Surrogate-model predictions

| Crystal | Symmetry | Case | Method | Migration barrier [eV] |
|---|---|---|---|---|
| Al2O3 | R-3c | interstitial iron diffusion, corundum, q = +1 | estimated HSE06 | 2.5 |
| TeZn | F-43m | interstitial ruthenium diffusion, zinc-blende, q = +4 | ML-predicted HSE06 | 1.44 |
| In2O3 | Ia-3 | Mo migration by the interstitial mechanism, bixbyite, charge +6 | ML-estimated HSE06 | 1.67 |
| Ga2O3 | C2/m | interstitial palladium diffusion, β-phase, q = +2 | surrogate r2SCAN | 0.89 |
| Si | Fd-3m | Y migration by the vacancy mechanism, diamond-cubic, on Si's site, paired with a vacancy of Si, charge 0 | ML-estimated HSE06 | 2.48 |
| Cu2O | Pn-3m | interstitial palladium diffusion, cuprite, q = +2 | ML-r2SCAN | 0.84 |
| GeSi | F-43m | interstitial vanadium diffusion, ordered zinc-blende, q = 0 | surrogate r2SCAN | 1.45 |
| AlAs | F-43m | interstitial tungsten diffusion, zinc-blende, q = +1 | ML-HSE06 | 1.59 |
| SeZn | F-43m | interstitial tungsten diffusion, zinc-blende, q = +3 | ML-predicted r2SCAN | 1.28 |
| O3Sc2 | Ia-3 | interstitial niobium diffusion, bixbyite, q = +5 | estimated HSE06 | 2.24 |
| W | Im-3m | migration of the Ge_{W}–V_{W} pair, bcc | ML-r2SCAN | 2.12 |
| ZrO2 | P42/nmc | Pd migration by the interstitial mechanism, tetragonal, charge 0 | estimated HSE06 | 1.26 |
| AsB | F-43m | interstitial molybdenum diffusion, zinc-blende, q = +2 | ML-estimated r2SCAN | 2.35 |
| WSe2 | P63/mmc | Ru migration by the interstitial mechanism, bulk 2H, charge +1 | ML-estimated HSE06 | 1.29 |
| TiO2 | P42/mnm | F migration by the interstitial mechanism, rutile, charge +1 | ML-predicted r2SCAN | 1.55 |
| MgO | Fm-3m | interstitial platinum diffusion, rock-salt, q = +1 | ML-predicted HSE06 | 0.78 |
| Si3N4 | P63/m | Ga migration by the interstitial mechanism, β-phase, charge -1 | ML-predicted r2SCAN | 0.24 |
| CdTe | F-43m | interstitial argon diffusion, zinc-blende, q = 0 | estimated HSE06 | 0.75 |
| GeO2 | P42/mnm | interstitial sulfur diffusion, rutile, q = -2 | surrogate r2SCAN | 0.57 |
| CSi | F-43m | migration of the K_{Si}–V_{Si} pair, 3C, q = +1 | ML-r2SCAN | 5.31 |
| SZn | F-43m | interstitial cobalt diffusion, zinc-blende, q = 0 | surrogate HSE06 | 0.41 |
| CaF2 | Fm-3m | Zr migration by the vacancy mechanism, fluorite-type, on Ca's site, paired with a vacancy of Ca, charge -2 | ML-estimated HSE06 | 2.4 |
| HfO2 | P21/c | W migration by the interstitial mechanism, monoclinic, charge +6 | surrogate r2SCAN | 2.45 |
| Ag | Fm-3m | Cu migration by the vacancy mechanism, fcc, on Ag's site, paired with a vacancy of Ag | estimated r2SCAN | 0.63 |